Surrogate-model predictions

- Pt(110)/trigonal SiO2(10-11): ML-r2SCAN+rVV10 (remark: this method failed a lab check: work of separation) separation work 2.06 J m⁻²
- Ni2Si(101)/NiGe(001): ML-r2SCAN+rVV10 separation work 2.9 J m⁻²
- NbSe2(0001)/CoSn2(100): ML-r2SCAN+rVV10 separation work 0.77 J m⁻²
- TmTl(110)/Bi2Te2S(0001): ML-r2SCAN+rVV10 (remark: this method failed a lab check: work of separation) separation work 1.12 J m⁻²
- NaYS2(10-14)/orthorhombic SrZrO3(101): ML-r2SCAN+rVV10 separation work 1.71 J m⁻²
- SrGa4(112)/BaZrO3(100): ML-r2SCAN+rVV10 (remark: this method failed a lab check: work of separation) separation work 1.1 J m⁻²
- P63/mmc Os(10-10) on Pm-3m TmTl(110): ML-r2SCAN+rVV10 separation work 3.72 J m⁻²
- Ta2AlC(0001)/K2O(111): ML-r2SCAN+rVV10 (remark: this method failed a lab check: work of separation) separation work 0.72 J m⁻²
- Fm-3m Pb(100) on P4/mmm MnPt(110): ML-r2SCAN+rVV10 separation work 1.97 J m⁻²
- P63/mmc MnAs(10-10) on I41/a SrMoO4(001): ML-r2SCAN+rVV10 (remark: this method failed a lab check: work of separation) separation work 0.55 J m⁻²
- Bi4Se3(0001)/Al2TiO5(011): ML-r2SCAN+rVV10 (remark: this method failed a lab check: work of separation) separation work 0.25 J m⁻²
- Fm-3m TaN(100) on P63/mcm Zr5Si3(10-10): ML-r2SCAN+rVV10 separation work 3.35 J m⁻²
- R-3m LiPb(10-11) on P63mc AlN(10-10): ML-r2SCAN+rVV10 (remark: this method failed a lab check: work of separation) separation work 1.51 J m⁻²
- CoGe2(111)/Pt2Si(112): ML-r2SCAN+rVV10 separation work 2.55 J m⁻²
- Pm-3m YAg(111) on P42/mnm TaO2(100): ML-r2SCAN+rVV10 separation work 1.66 J m⁻²
- Pd(110)/Ni3P(100): ML-r2SCAN+rVV10 separation work 3.88 J m⁻²
- Ti3SiC2(0001)/SrTiN2(001): ML-r2SCAN+rVV10 (remark: this method failed a lab check: work of separation) separation work 1 J m⁻²
- TiN(100)/SrCaSi(100): ML-r2SCAN+rVV10 (remark: this method failed a lab check: work of separation) separation work 0.72 J m⁻²
- LaNi2(110)/LiI(111): ML-r2SCAN+rVV10 (remark: this method failed a lab check: work of separation) separation work 0.85 J m⁻²
- Fd-3m NdMg2(110) on Fm-3m RbBr(110): ML-r2SCAN+rVV10 (remark: this method failed a lab check: work of separation) separation work 0.49 J m⁻²
- Pd3Sn(100)/TiCoSb(110): ML-r2SCAN+rVV10 (remark: this method failed a lab check: work of separation) separation work 3.34 J m⁻²
- CoPt(001)/Re(10-11): ML-r2SCAN+rVV10 separation work 5.75 J m⁻²
- Ti3AlN(100)/RbF(100): ML-r2SCAN+rVV10 (remark: this method failed a lab check: work of separation) separation work 0.67 J m⁻²
- Fm-3m LiCl(100) on P3121 Te(10-10): ML-r2SCAN+rVV10 separation work 0.22 J m⁻²